Machine-learning estimates, not calculations

surrogate hybrid DFT (HSE06) run on zinc blende ZnS, titanium atom occupying a zinc lattice site paired with interstitial sodium (remark: shallow levels aren't counted) finished: (3+/2+) defect level above the top of the valence band = 0.84 eV
ML-predicted hybrid DFT (HSE06) run on GaP (gallium phosphide), scandium atom occupying a gallium lattice site paired with an yttrium atom occupying a gallium lattice site finished: binding energy for neutral defects (positive = bound) = 0 eV